Estimates for ideal, clean interfaces

ML-r²SCAN+rVV10 gives AuCu3-type TmIn$_{3}$ (100)/tetragonal SnO$_{2}$ (110) (remark: this method failed a lab check: work of separation) an interface separation energy of 2.43 J/m^2. ML-r²SCAN+rVV10 gives P4/nmm LaOBr(001) on Fd-3m Si(110) an interface separation energy of 0.24 J/m^2. ML-r²SCAN+rVV10 gives cubic Mo$_{3}$Si (110)/bcc Na (100) an interface separation energy of 1.59 J/m^2. ML-r²SCAN+rVV10 predicts that monoclinic HfO$_{2}$ (10-1)/rhombohedral Th$_{3}$N$_{4}$ (0001) has an interface separation energy of 1.96 J/m^2. ML-r²SCAN+rVV10 predicts that tetragonal CrO$_{2}$ (110)/α-Pt$_{2}$Si (101) has an interface separation energy of 1.42 J/m^2. ML-r²SCAN+rVV10 predicts that 4H SiC(11-20) on P21/m TiS3(001) has an interface separation energy of 0.86 J/m^2. ML-r²SCAN+rVV10 predicts that CaMoO$_{4}$ (112) covered by Cr (110) (remark: this method failed a lab check: a work of adhesion's change between two substrates) has a work of interfacial separation per unit area of 1.43 J/m^2. ML-r²SCAN+rVV10 gives cubic KMnF$_{3}$ (111)/tetragonal AgAlSe$_{2}$ (103) an interface separation energy of 1.16 J/m^2. ML-r²SCAN+rVV10 predicts that Fd-3m NdMg2(110) on Cmcm CsCuO(100) (remark: this method failed a lab check: work of separation) has an interface separation energy of 1.03 J/m^2. ML-r²SCAN+rVV10 gives antiperovskite Ti$_{3}$AlN (111)/cubic LaCd (110) an interface separation energy of 2.47 J/m^2. ML-r²SCAN+rVV10 predicts that P63mc MoN(10-10) on F-43m GaAs(100) (remark: this method failed a lab check: work of separation) has an interface separation energy of 1.95 J/m^2. ML-r²SCAN+rVV10 predicts that F-43m YPtSb(110) on Fm-3m Be2C(111) has an interface separation energy of 0.97 J/m^2.